Neural-network predictions for real and hypothetical materials

According to ML-DFT (PBEsol), BiTa3S6 (space group P6322) has a phonon-limited resistivity at 300 K of 58 μΩ cm.
According to ML-r2SCAN with HSE06 band edges, the O_i defect in CsDyO2 (space group R-3m) (in the growth limit that most favours this defect) (remark: further charges may be stable) has a formation energy with Fermi level in mid gap of 2.06 eV.
According to ML-r2SCAN meta-GGA, Al3TiN4 (space group Pmn21) has a static dielectric constant of 11.6.
According to ML-r2SCAN+rVV10, the (101) surface of Zn4CoTe5Se (space group P42/mmc) has a surface energy of 0.47 J/m².
At the ML-r2SCAN meta-GGA level, a (10-10)-oriented surface of Sc4CuC2S (space group P-6m2) shows a work function of 3.37 eV.
At the ML-r2SCAN+rVV10 with HSE06 band edges level, Fd-3m ScNi2(110) on P41212 TeO2(101) (remark: this method failed a lab check) shows an electron barrier of 1.29 eV.
According to ML-HSE06+SOC, InAs0.875Sb0.125/Al0.4375Ga0.5625As0.3125Sb0.6875 on Hg0.25Mg0.75Se(110) (remark: this method failed a lab check) has an electron barrier from the first layer into the second of 1.06 eV.
At the ML-r2SCAN meta-GGA level, TaV4Ga3 (space group Immm) shows a phonon-limited resistivity at 300 K of 60 μΩ cm.
According to an ML model of a learned potential, amorphous Sb56Al44 oxynitride with 38% N has a density of 4.56 g/cm³.
At the ML-r2SCAN meta-GGA level, a-ZrO2 with a crystalline Zr3Ti overlayer (remark: a learned potential made the glass; this method failed a lab check) shows an effective work function of 3.58 eV.
According to ML-r2SCAN meta-GGA, YbCa2 (space group Cmme) has a plasma frequency of 2.70 eV.
At the ML-r2SCAN+rVV10 level, lithium titanyl phosphate (space group P21/c) shows a predicted band gap of 3.66 eV.
According to ML-r2SCAN+rVV10, MoTcBr7 (space group C2/m) has an electron effective mass of 4.4 electron masses.
At the ML-r2SCAN with HSE06 band edges level, the Y_Be defect in BeRh2S4 (space group Fd-3m) (remark: further charges may be stable) shows a transition level above valence band (+1/0) of 1.73 eV.
According to ML-r2SCAN meta-GGA, Ti8BiSb2 (space group C2/m) has a formation energy of -0.31 eV per atom.
According to ML-HSE06 hybrid DFT, Ca2LaZrN4 (space group P2/m) has a predicted band gap of 0.00 eV.
According to ML-r2SCAN meta-GGA, a (0001)-oriented surface of Sr2Pt3O8 (space group R-3m) has an ionization energy of 1.95 eV.
According to ML-r2SCAN meta-GGA, SrAu2NiGe (space group I-4m2) has a bulk modulus of 87 GPa.
According to ML-r2SCAN meta-GGA, glassy W54B20Ta18C8 (remark: a learned potential made the glass) has a density of 16.08 g/cm³.
According to ML-r2SCAN+rVV10 with HSE06 band edges, the Cs_i defect in Cs3PaSe8 (space group I-42m) (in the growth limit that most favours this defect) (remark: further charges may be stable) has a formation energy with Fermi level in mid gap of 1.79 eV.
At the ML-r2SCAN meta-GGA level, CoIn8(PF6)7F6 (space group Pc) shows a shear modulus of 4.9 GPa.
According to ML-r2SCAN meta-GGA, GaAlP2O8 (space group Pc) has a bulk modulus of 24.2 GPa.
At the ML-RPBE level, a (131)-oriented surface of FeZr3B2 (space group Fmm2) shows an adsorption energy of O by RPBE of -2.75 eV.
According to ML-r2SCAN with HSE06's shift, amorphous La65Al26Zr9 oxide (remark: a learned potential made the glass; this method failed a lab check) has a predicted Tauc gap of 5.29 eV.
According to ML-r2SCAN with HSE06's shift, amorphous In57Y43 oxynitride with 54% N (remark: a learned potential made the glass; this method failed a lab check) has a predicted Tauc gap of 2.12 eV.
At the ML-r2SCAN+rVV10 level, Ge39Sc19S42 glass (remark: a learned potential made the glass) shows a formation energy of -0.70 eV/atom.
According to ML-r2SCAN+rVV10, 30.7B2O3-35.3ZnO-34TiO2 glass (mol%) (remark: a learned potential made the glass) has a Young's modulus of 76 GPa.
According to ML-r2SCAN meta-GGA, a (110)-oriented surface of X1-gadolinium oxyorthosilicate (from the bulk band edges) has an ionization energy of 6.69 eV.
At the ML-r2SCAN+rVV10 with HSE06 band edges level, rhombohedral B6P(10-11) on top of NiCoSb(110) (F-43m) shows a valence offset (film less substrate) of -0.90 eV.
According to ML-r2SCAN+rVV10 with HSE06 band edges, the Bi_Te defect in arsenic tritelluride (space group P21/c) (in the growth limit that most favours this defect) (remark: further charges may be stable) has a formation energy with Fermi level in mid gap of 0.70 eV.
At the ML-r2SCAN+rVV10 level, Cd(0001) bonded to B-terminated VB2(0001) (remark: this method failed a lab check) shows a work of separation of 1.68 J/m².
At the ML-r2SCAN+rVV10 level, BiMgO2F (space group Imma) shows a bulk modulus of 82 GPa.